Estimates from a network trained on simulations for real and hypothetical materials.

Formula, Symmetry, Method, Conduction-band spin splitting [meV]
C15H10LiNO5, "P21, no. 4", ML-r²SCAN+SOC, 0.0
BaCaSe2, "P4/mmm, no. 123", ML-r²SCAN+SOC, 0.0
Si22H28Cl2O9, C2, ML-r²SCAN+SOC, 0.1
KCdScCl6, "P-31c, no. 163", ML-r²SCAN+SOC, 0.0